formula  symmetry  theory  remark  estimated bandgap [eV]
La3Nd9AlAg14Cl53  R3  ML-r2SCAN+rVV10  4f levels left out  3.3
Ca2Mg3Pd2  P-1  ML-r2SCAN  -  0.0
C10H17AuCuN6O  P-1  ML-r2SCAN  -  1.7
HfV2N2  R-3m  ML-r2SCAN  -  0.0